Estimates only: a machine-learned model predicted what each named method would give, and no value below is a calculation or measurement. Some random noise has been added.

Applied to the RuAl(110)-on-bixbyite-type In2O3(110) interface carrying N at a dose of 6.9e14 cm^-2 (remark: not checked against measurements), surrogate r2SCAN gives the work of separation as 1.5 J/m².
As for the Ce(111)/ZrC(001) (rock salt structure) junction incorporating B at a dose of 8.1e14 cm^-2 (remark: not checked against measurements), the interfacial work of separation with surrogate r2SCAN comes out at 2.55 J/m2.
We consider a layer of Nb(110) on a substrate of polar orthorhombic hafnia-type ZrO2(210) with Si at a coverage of 0.27 ML sandwiched between them (remark: this method failed a lab check: a work of adhesion's change between two substrates), for which the surrogate r2SCAN+rVV10 film-substrate work of separation (including relaxation, with the impurity remaining on the surface where it is more stable) is about 1.63 J/m2.
When Cu(111) on MoB2(10-14) (rhombohedral MoB2 structure) with 2.9e14 C atoms per square centimetre where the two meet (remark: this method has passed no lab check, and failed one on pairs that react) is treated with surrogate r2SCAN+rVV10, the work of separation (relaxed separated slabs minus the joined interface, per unit area, with the impurity on its preferred side) is 2.7 J/m².
The surrogate r2SCAN+rVV10 data give the relaxed work of separation (impurity left on the energetically preferred surface) for Re(0001) in contact with Ta-ended CuAl2-type Ta2B(001) across an interface containing 5.0 atoms of S per square nanometre (remark: this method has passed no lab check, and failed one on pairs that react) as about 2.7 J/m².
The surrogate r2SCAN data give the relaxed separation work (lower of the values for leaving the impurity on the film or on the substrate) for monoclinic tungsten trioxide-type WO3(001) covered first with O at a dose of 1.3e15 cm^-2 and then with Os(0001) (remark: not checked against measurements) as about 0.1 J/m².
